Machine-learning estimates, not calculations

Within estimated r2SCAN+rVV10, P-3m1 HfS2(0001) on R-3m Ba2PCl(01-12) is found to have a work of separation of 0.56 J/m². Within estimated r2SCAN+rVV10, Pb (100)/ZrAl3 (001) is found to have a work of separation of 1.37 J/m². Within estimated r2SCAN+rVV10, Er2O2Se (0001)/Rb2S3 (110) is found to have a work of separation of 0.34 J/m². RbLuO2 (0001)/Nb2O5 (100) was studied in estimated r2SCAN+rVV10, where its work of separation equals 0.62 J/m². Within estimated r2SCAN+rVV10, Ba2Nb5O9 (001)/Al (111) is found to have a work of separation of 1.13 J/m². Ni3C (01-12)/PdCoO2 (0001) was studied in estimated r2SCAN+rVV10, where its work of separation equals 4.4 J/m². Within estimated r2SCAN+rVV10, TaMoN (001)/Ti (10-10) is found to have a work of separation of 3.4 J/m². ferroelectric orthorhombic ZrO2 (110)/ScNbO4 (010) was studied in estimated r2SCAN+rVV10, where its work of separation equals 1.87 J/m². Rh2P (110)/NiB (010) was studied in estimated r2SCAN+rVV10, where its work of separation equals 2.82 J/m². Ni3S2 (10-11)/tetragonal BaTiO3 (110) was studied in estimated r2SCAN+rVV10 (remark: this method failed a lab check: work of separation), where its work of separation equals 1.1 J/m². Within estimated r2SCAN+rVV10, ScSb (100)/K (110) is found to have a work of separation of 0.71 J/m². P42/mnm SnO2(101) on F-43m CuCl(110) was studied in estimated r2SCAN+rVV10, where its work of separation equals 0.93 J/m². CoPt (001)/NiSi (111) was studied in estimated r2SCAN+rVV10, where its work of separation equals 4.8 J/m². Cu(111) on YVO4(110) (zircon structure) was studied in estimated r2SCAN+rVV10 (remark: this method failed a lab check: a work of adhesion's change between two substrates), where its work of separation equals 0.71 J/m². Within estimated r2SCAN+rVV10, ThCu2P2 (0001)/Li3As (0001) is found to have a work of separation of 0.99 J/m². Within estimated r2SCAN+rVV10, TiTc (100)/ScPt (110) is found to have a work of separation of 3.51 J/m².